Rough figures, taken from calculations and perturbed at random.

Property: ΔSBH for electrons; system: the Ga-on-Si substitution with 2 Ti and 4 Si neighbours in the film of the a-Ti$_{0.50}$Si$_{0.50}$-on-Si contact (site 1, sample 6); approximate r2SCAN (VASP, unrelaxed) value: 0.21 eV.
For the boron impurity in a cavity of the amorphous Ti$_{0.50}$Si$_{0.50}$ overlayer at its contact with the silicon substrate (site 2, neighbouring 1 Ti and 2 Si, sample 4), we find the approximate r2SCAN (VASP, relaxed, k points: 4) bulk-to-site segregation energy to be -0.65 eV.
We report the approximate dielectric-dependent hybrid with spin–orbit coupling valence band offset E$_v$(β-Al$_{0.5}$In$_{0.5}$GaO$_3$) − E$_v$(β-Al$_{0.25}$In$_{0.25}$Ga$_{1.5}$O$_3$) for the β-Al$_x$In$_{1-x}$GaO$_3$ (x = 0.5)/β-Al$_{0.25}$In$_{0.25}$Ga$_{1.5}$O$_3$ interface (substrate: β-Ga$_2$O$_3$(010)) (remark: this method failed a lab check: barrier for holes) as about 0.25 eV.
The predicted valence band offset E$_v$(Cu$_2$WS$_4$) − E$_v$(In$_2$Se$_3$-oct) for In2Se3-oct on Cu2WS4 (remark: this method failed a lab check: barrier for holes), using approximate r2SCAN+rVV10 with HSE06 band edges, is about 0.6 eV.
